Q: What does ML-r2SCAN meta-GGA give for the (01-15) surface of In3Al2 (R-3m, no. 166)?
A: The electron work function is 3.96 eV.